a-Al₀.₇₁Fe₀.₁B₀.₁₉
functional: ML-r²SCAN
remark: a learned potential made the glass
volumetric mass density: 3.5 g/cm^3

melt-quenched amorphous Bi₀.₆₈Ti₀.₂₄Nb₀.₀₈O₁.₇
functional: ML-r²SCAN+rVV10
remark: a learned potential made the glass
volumetric mass density: 7.5 g/cm^3

a-Mo₀.₅₆W₀.₂₈Fe₀.₁₆
functional: ML-r²SCAN
remark: a learned potential made the glass
volumetric mass density: 12.4 g/cm^3

amorphous Te63Mo37 oxide
functional: ML-r²SCAN+rVV10
remark: a learned potential made the glass
volumetric mass density: 5.5 g/cm^3

melt-quenched amorphous Y₀.₁₇As₀.₅₆Te₀.₂₇
functional: ML-r²SCAN+rVV10
remark: a learned potential made the glass
volumetric mass density: 5.2 g/cm^3

amorphous Ge38Se32Te30
functional: ML-r²SCAN+rVV10
remark: a learned potential made the glass
volumetric mass density: 4.9 g/cm^3

melt-quenched amorphous Ni₀.₄Ca₀.₀₆B₀.₃₃N₀.₂₁
functional: ML-r²SCAN
remark: a learned potential made the glass
volumetric mass density: 5.5 g/cm^3

amorphous Hf63B37 oxynitride with 37% N
functional: ML-r²SCAN+rVV10
remark: a learned potential made the glass
volumetric mass density: 7.7 g/cm^3

melt-quenched amorphous Ti₀.₃₁Te₀.₃₁S₀.₃₈
functional: ML-r²SCAN+rVV10
remark: a learned potential made the glass
volumetric mass density: 4.3 g/cm^3

amorphous Cu30P28W29Co13
functional: ML-r²SCAN
remark: a learned potential made the glass
volumetric mass density: 11.2 g/cm^3

melt-quenched amorphous Si₀.₃₇In₀.₃₃Ge₀.₁₉W₀.₁₁O₁.₉₄₅
functional: ML-r²SCAN+rVV10
remark: a learned potential made the glass
volumetric mass density: 4.6 g/cm^3

melt-quenched amorphous Si₀.₄₃Zr₀.₃La₀.₂₇O₁.₈₆₅
functional: ML-r²SCAN+rVV10
remark: a learned potential made the glass
volumetric mass density: 4.5 g/cm^3